Values estimated by a neural network for real and hypothetical materials.

compound	space group	system	functional	remark	result
KLaO2	R-3m	-	an ML model of an optimally tuned hybrid	-	predicted band gap 6.2 eV
Cs2RbFeF6 (1 1 1)	Fm-3m	from the bulk band edges	ML-HSE06	-	valence band maximum below the vacuum level 6.3 eV
La2Mo2O9	P21/c	(110) surface	ML-r2SCAN	-	valence band maximum below the vacuum level 7.1 eV
PPbF4	P21/c	(010) surface, from the bulk band edges	ML-HSE06	-	valence band maximum below the vacuum level 6.8 eV
amorphous Fe0.48B0.27Co0.21Cr0.04	-	-	ML-r2SCAN	a learned potential made the glass	ρ 7.4 g/cm³
1L MoTe2 supported on Sb(0001)	-	-	ML-r²SCAN+rVV10	-	ideal work of separation (unrelaxed) 0.3 J/m2
Ti3AgO (1 0 0)	Pm-3m	-	ML-RPBE	-	ΔE_O (RPBE) -2.9 eV
Pt3Te7	P-3	-	ML-r2SCAN	-	predicted band gap 0.0 eV
Pb3WO6	R3	-	ML-r2SCAN	without LO-TO splitting	highest Γ-point phonon frequency 811 cm^-1
FeTi4(AsO4)6	R-3m	-	ML-r²SCAN+U and HSE06	-	low-frequency dielectric constant 14
AlNb3O6	P-1	-	ML-r²SCAN, from the Fermi surface	-	mean plasma energy ħω_p 1.2 eV
hexagonal MoS2(0001)/post-perovskite CaPtO3(001) heterojunction	-	-	ML-r²SCAN+rVV10 with HSE06 band edges	-	valence band discontinuity ΔE_v (positive if higher in MoS2) 0.3 eV